Estimates for ideal, clean interfaces

Q: What does ML-predicted r2SCAN+rVV10 give for a film of Cu2GeTe3(121) on TaO2(100)?
A: The ideal work of separation is 0.92 J/m^2.

Task: estimate the ML-predicted r2SCAN+rVV10 result for a film of LuIr2(100) on LaCuO3(01-12).
Answer: ideal work of separation 5.22 J/m^2

Task: estimate the ML-predicted r2SCAN+rVV10 result for a film of Mo2C(111) on Zr5Te4(110).
Answer: ideal work of separation 2.26 J/m^2

Q: What does ML-predicted r2SCAN+rVV10 give for a film of ZrGe(110) on Na2S(110) (remark: this method failed a lab check: work of separation)?
A: The ideal work of separation is 0.92 J/m^2.

Q: What does ML-predicted r2SCAN+rVV10 give for a film of NiAl(110) on AgCoO2(10-10) (remark: this method failed a lab check: work of separation)?
A: The ideal work of separation is 2.2 J/m^2.

Q: What does ML-predicted r2SCAN+rVV10 give for a film of Hf5Al3N(0001) on NaInSe2(01-12) (remark: this method failed a lab check: work of separation)?
A: The ideal work of separation is 2.2 J/m^2.

Q: What does ML-predicted r2SCAN+rVV10 give for a film of LaRh2(110) on PtCoO2(0001)?
A: The ideal work of separation is 4.83 J/m^2.

Task: estimate the ML-predicted r2SCAN+rVV10 result for a film of HoS(100) on CuSe2(101).
Answer: ideal work of separation 1.57 J/m^2

Task: estimate the ML-predicted r2SCAN+rVV10 result for P-3m1 PtS2(0001) on Cc Ga2S3(010).
Answer: ideal work of separation 0.21 J/m^2

Task: estimate the ML-predicted r2SCAN+rVV10 result for a film of Sn(110) on ScAl3(100).
Answer: ideal work of separation 1.75 J/m^2

Q: What does ML-predicted r2SCAN+rVV10 give for P4/nmm CuMnAs(100) on R-3m MoB2(10-14)?
A: The ideal work of separation is 2.69 J/m^2.

Task: estimate the ML-predicted r2SCAN+rVV10 result for R-3m NaLuS2(0001) on F-43m AlP(111)A.
Answer: ideal work of separation 0.52 J/m^2

Task: estimate the ML-predicted r2SCAN+rVV10 result for P63/mmc Mo2GaC(0001) on R-3m Th3N4(0001) (remark: this method failed a lab check: work of separation).
Answer: ideal work of separation 3.19 J/m^2

Q: What does ML-predicted r2SCAN+rVV10 give for a film of PbZrO3(001) on MgO(100)?
A: The ideal work of separation is 1.98 J/m^2.

Task: estimate the ML-predicted r2SCAN+rVV10 result for P63/mmc Mg(10-11) on I-42d AgGaTe2(110) (remark: this method failed a lab check: work of separation).
Answer: ideal work of separation 0.96 J/m^2

Q: What does ML-predicted r2SCAN+rVV10 give for Li(110) on Al-ended Ti2AlN(0001) (211 MAX structure) (remark: this method has passed no lab check, and failed one on pairs that react)?
A: The ideal work of separation is 1.82 J/m^2.

Q: What does ML-predicted r2SCAN+rVV10 give for P63/mmc Hf3Al3C5(0001) on Fddd Ag2SO4(001) (remark: this method failed a lab check: work of separation)?
A: The ideal work of separation is 2.64 J/m^2.

Task: estimate the ML-predicted r2SCAN+rVV10 result for Cr(110) on top of Sr-terminated SrHfO3(010) (remark: this method failed a lab check: a work of adhesion's change between two substrates).
Answer: ideal work of separation 1.38 J/m^2

Q: What does ML-predicted r2SCAN+rVV10 give for a film of ThN(100) on Nb2Se9(001) (remark: this method failed a lab check: work of separation)?
A: The ideal work of separation is 2.04 J/m^2.

Task: estimate the ML-predicted r2SCAN+rVV10 result for a film of HfB2(0001) on SrCu2O2(100) (remark: this method failed a lab check: work of separation).
Answer: ideal work of separation 2.76 J/m^2

Q: What does ML-predicted r2SCAN+rVV10 give for a film of LaZn5(0001) on PdCu3(111)?
A: The ideal work of separation is 3.33 J/m^2.

Task: estimate the ML-predicted r2SCAN+rVV10 result for a film of Al(111) on Na3OCl(100) (remark: this method failed a lab check: work of separation).
Answer: ideal work of separation 1.48 J/m^2

Q: What does ML-predicted r2SCAN+rVV10 give for a film of RuIn3(101) on Nd2O3(0001)?
A: The ideal work of separation is 0.89 J/m^2.

Task: estimate the ML-predicted r2SCAN+rVV10 result for a film of NiSi2(111) on YCuS2(001) (remark: this method failed a lab check: work of separation).
Answer: ideal work of separation 0.73 J/m^2